Properties predicted by machine learning for real and hypothetical materials (not simulated directly)

Compound & Space group & Case & Theory & Remark & Result \\
\hline
InClBr$_2$ & P4$_2$/mnm & - & ML-r2SCAN & - & effective mass of a hole (m*$_h$) 1.97 m₀ \\
Zn0.5625Cd0.4375S0.625Te0.375/In0.375Ga0.625As on InP(001) & - & - & ML-HSE06+SOC & this method failed a lab check & CBO (In$_{0.375}$Ga$_{0.625}$As − Zn$_{0.5625}$Cd$_{0.4375}$S$_{0.625}$Te$_{0.375}$) -0.46 eV \\
Ca$_5$InAg$_2$GePd$_3$ & Imm2 & - & ML-r2SCAN & - & plasma frequency 3.35 eV \\
C8H14 & P21/c & (100) surface, from the bulk band edges & ML-r2SCAN & - & ionization potential 5.47 eV \\